It is known that LiLuO2 has an ML-estimated direct gap of 6.07 electron-volts.